Learned estimates of DFT results for known or invented materials

Co2ZnSn4 [#166]; ML-DFT-r2SCAN; enthalpy of formation: 0.04 eV/atom
AlSb0.1875As0.8125/AlSb0.625As0.375 heterojunction (substrate: InP(001)); ML-HSE06 with spin–orbit coupling (remark: this method failed a lab check); VBM of AlAs0.8125Sb0.1875 relative to AlAs0.375Sb0.625: -0.35 eV